Surrogate-model predictions for known or invented materials (not calculations).

Compound, Space group, System, Method, Remark, Result
AcInO3, "Imma, no. 74", -, ML-r2SCAN+U, -, effective mass of electrons 0.33 mₑ
"PtY/HfO2, with 4.5 interfacial O atoms per nm²", -, -, ML-DFT-r2SCAN, a learned potential made the glass; this method failed a lab check, EWF 3.78 eV
TiSe2–1L-PdS2 interface, -, -, ML-r2SCAN+rVV10, -, Wad (unrelaxed) 0.28 J m-2
HfZr3O8, "I-42m, no. 121", "Hf–Zr exchange defect, charge: 0", ML-DFT-r2SCAN, -, ΔE for site exchange of a nearby atom pair 0.01 eV
"monoclinic Ga2O3(100) covered by cubic Mg2Sn(111), coincidence cell 2", -, -, ML-r2SCAN+rVV10, this method failed a lab check, work of separation 0.75 J m-2
Zr6SiBr8Cl4, "P-1, no. 2", (-111) surface plane, ML-DFT-r2SCAN, -, surface formation energy 0.14 J m-2
Zr6CN2, P42/mnm, (110) surface, an ML model of the study of adsorption in HSE06+D4 (starting from r2SCAN's structures), -, fluorine adsorption energy E_ads at the HSE06-D4 level -3.26 eV
Nb18Co3Ni2Pt17, "Cccm, no. 66", (011) surface plane, ML-DFT-r2SCAN, -, surface formation energy 2.41 J m-2